Machine-learning estimates, not calculations

{"compound": "P6/mmm LaCu2(0001) on P3121 GeO2(10-10)", "method": "ML-predicted r2SCAN+rVV10", "remark": "this method failed a lab check: work of separation", "work of separation per unit area [J/m^2]": 3.77}
{"compound": "orthorhombic Ca₂Si(001) on tetragonal CaGeN₂(110)", "method": "ML-predicted r2SCAN+rVV10", "work of separation per unit area [J/m^2]": 1.43}
{"compound": "orthorhombic Ir₂Si(010) on hexagonal Nb₃Te₄(101̄0)", "method": "ML-predicted r2SCAN+rVV10", "work of separation per unit area [J/m^2]": 2.05}
{"compound": "ilmenite-type MgTiO₃(0001) with a Co(0001) overlayer", "method": "ML-predicted r2SCAN+rVV10", "remark": "this method failed a lab check: a work of adhesion's change between two substrates", "interface separation energy [J/m^2]": 0.73}
{"compound": "trigonal Ta₂C(101̄0) on orthorhombic K₂S₃(110)", "method": "ML-predicted r2SCAN+rVV10", "remark": "this method failed a lab check: work of separation", "work of separation per unit area [J/m^2]": 2.35}
{"compound": "tetragonal Cr₅B₃(112) on cubic K(111)", "method": "ML-predicted r2SCAN+rVV10", "work of separation per unit area [J/m^2]": 1.51}
{"compound": "cubic Al(100) on orthorhombic BaCu₂S₂(100)", "method": "ML-predicted r2SCAN+rVV10", "remark": "this method failed a lab check: work of separation", "work of separation per unit area [J/m^2]": 1.74}
{"compound": "trigonal TiTe₂(0001) on hexagonal Ru(0001)", "method": "ML-predicted r2SCAN+rVV10", "work of separation per unit area [J/m^2]": 1.76}
{"compound": "cubic HoTl(110) on cubic Ba₃SnO(110)", "method": "ML-predicted r2SCAN+rVV10", "work of separation per unit area [J/m^2]": 1.07}
{"compound": "cubic CuS₂(100) on cubic BaSnO₃(100)", "method": "ML-predicted r2SCAN+rVV10", "remark": "this method failed a lab check: work of separation", "work of separation per unit area [J/m^2]": 0.73}
{"compound": "monoclinic Cu₂SiS₃(010) on cubic Li₂Te(111)", "method": "ML-predicted r2SCAN+rVV10", "work of separation per unit area [J/m^2]": 0.35}
{"compound": "P63/mmc Er(10-10) on P6/mmm NbAu2(10-10)", "method": "ML-predicted r2SCAN+rVV10", "work of separation per unit area [J/m^2]": 3.81}
{"compound": "cubic AlAs(110) on hexagonal CaIn₂P₂(101̄0)", "method": "ML-predicted r2SCAN+rVV10", "work of separation per unit area [J/m^2]": 0.94}
{"compound": "cubic ThGe(100) on hexagonal Os(0001)", "method": "ML-predicted r2SCAN+rVV10", "work of separation per unit area [J/m^2]": 3.63}
{"compound": "cubic Li(110) on hexagonal Nb₃S₄(101̄0)", "method": "ML-predicted r2SCAN+rVV10", "work of separation per unit area [J/m^2]": 2.05}
{"compound": "Cmcm Hf3AlN(001) on P6/mmm TiB2(10-11)", "method": "ML-predicted r2SCAN+rVV10", "work of separation per unit area [J/m^2]": 3.69}
{"compound": "Pm-3m TmIn3(111) on Fm-3m Pb(111)", "method": "ML-predicted r2SCAN+rVV10", "work of separation per unit area [J/m^2]": 1.18}
{"compound": "rock salt-type VN(110) with a Mo(110) overlayer", "method": "ML-predicted r2SCAN+rVV10", "remark": "this method has passed no lab check, and failed one on pairs that react", "interface separation energy [J/m^2]": 4.35}
{"compound": "hexagonal WN(101̄0) on hexagonal ZnO(101̄0)", "method": "ML-predicted r2SCAN+rVV10", "remark": "this method failed a lab check: work of separation", "work of separation per unit area [J/m^2]": 1.35}
{"compound": "Au(001) on W2C(111) (ζ-Fe2N structure)", "method": "ML-predicted r2SCAN+rVV10", "remark": "this method has passed no lab check, and failed one on pairs that react", "interface separation energy [J/m^2]": 3.03}
{"compound": "cubic Au(100) on monoclinic Cu₂SiS₃(010)", "method": "ML-predicted r2SCAN+rVV10", "remark": "this method failed a lab check: work of separation", "work of separation per unit area [J/m^2]": 1.14}
{"compound": "TiSi₂(001) (Cmcm) on hexagonal Sr(0001)", "method": "ML-predicted r2SCAN+rVV10", "work of separation per unit area [J/m^2]": 1.54}
{"compound": "orthorhombic V₆Si₅(011) on cubic K(110)", "method": "ML-predicted r2SCAN+rVV10", "work of separation per unit area [J/m^2]": 0.94}
{"compound": "tetragonal TiAl₃(112) on cubic Au(100)", "method": "ML-predicted r2SCAN+rVV10", "work of separation per unit area [J/m^2]": 3.07}